Surrogate-model predictions for real and hypothetical materials (not first-principles results)

compound & space group & system & functional & remark & ionization potential [eV] \\
\hline
CsBiO2 & #15 & (31-1) facet & ML-DFT (r2SCAN) & - & 3.96 \\
Mg2Zn3CdAs2Se6 & #4 & (101) facet & ML-r²SCAN+rVV10 & - & 5.44 \\
Na6ZnAs2Se & R-3m & (0001) surface & ML-r²SCAN+rVV10 & - & 3.18 \\
MgBe8Ga2As2P6 & #10 & (001) facet & ML-DFT (r2SCAN) & - & 4.40 \\
Cs2KN3O9 & #62 & (011) facet & ML-r²SCAN+rVV10 & - & 5.78 \\
Zr2HfO6 & P21/c & (31-1) surface & ML-DFT (r2SCAN) & - & 6.81 \\
CaCe4N6 & #12 & (101) facet & ML-DFT (r2SCAN) & - & 3.84 \\
Ba2Zr7O16 & #148 & (11-23) facet & ML-DFT (r2SCAN) & - & 6.30 \\
FrGaTe2 & #140 & (110) facet & ML-DFT (r2SCAN) & - & 3.13 \\
BaSb2O(AlO3)2 & P63/m & (11-20) surface & ML-r²SCAN+rVV10 & - & 6.13 \\
Sn4PoSe3 & #6 & (012) facet & ML-r²SCAN+rVV10 & - & 4.66 \\
CuMnTa4O12 & #65 & (150) facet & ML-DFT (r2SCAN) & - & 5.87 \\
RaSr2Bi2 & #164 & (01-12) facet & ML-r²SCAN+rVV10 & - & 3.43 \\
Pr2MgTiO6 & #14 & (111) facet & ML-DFT (r2SCAN) & 4f levels left out & 6.29 \\
Ca9Sb2Te6 & #4 & (001) facet & ML-r²SCAN+rVV10 & - & 4.07 \\
Sr3YRhO6 & #167 & (0001) facet & ML-r²SCAN+rVV10 & - & 3.30 \\
Ba3Ta2O8 & R-3m & (10-11) surface & ML-DFT (r2SCAN) & - & 4.79 \\
K2AgTaO4 & P4/mmm & (100) surface & ML-DFT (r2SCAN) & - & 3.34 \\
Cs2CdH4 & #70 & (010) facet & ML-DFT (r2SCAN) & - & 4.56 \\
NiSiS3 & #12 & (010) facet & ML-r²SCAN+rVV10 & - & 6.09 \\
In2GeSe4 & #23 & (010) facet & ML-r²SCAN+rVV10 & - & 5.69 \\
GdTiO3Cl & C2/m & (40-3) surface & ML-DFT (r2SCAN) & - & 7.10 \\
Cd2Zn4(NH2)3F9 & Cmc21 & (110) surface & ML-DFT (r2SCAN) & - & 6.55 \\
CsGeBi & #20 & (011) facet & ML-DFT (r2SCAN) & - & 3.19 \\